Surrogate-model predictions

P6_3/mmc Nb2GaC(0001) covered by R-3c Zr3O(0001)
functional: surrogate r2SCAN+rVV10
work of separation: 4.82 J/m2

Pnma Cr3C2(001) covered by Cmcm TaB(111)
functional: surrogate r2SCAN+rVV10
work of separation: 4.88 J/m2

F-43m AlSb(110) covered by P6_3/mmc MoTe2(0001)
functional: surrogate r2SCAN+rVV10
work of separation: 0.2 J/m2

Fddd RuAl2(001) on P4/nmm LaCuOSe(101)
functional: surrogate r2SCAN+rVV10
work of separation: 1.55 J/m2

R-3m Ba3Nb2O8(0001) covered by P6_3/mmc WB2(0001)
functional: surrogate r2SCAN+rVV10
remark: this method failed a lab check: work of separation
work of separation: 0.49 J/m2

TiAl(101) on Li2O(110) (antifluorite structure)
functional: surrogate r2SCAN+rVV10
remark: this method failed a lab check: a work of adhesion's change between two substrates
work of separation: 1.39 J/m2

Fm-3m TbTe(100) covered by Fd-3m LiZn(100)
functional: surrogate r2SCAN+rVV10
work of separation: 1.05 J/m2

Al3Sc(111) on TaN(10−10) (tungsten carbide structure)
functional: surrogate r2SCAN+rVV10
remark: this method has passed no lab check, and failed one on pairs that react
work of separation: 2.08 J/m2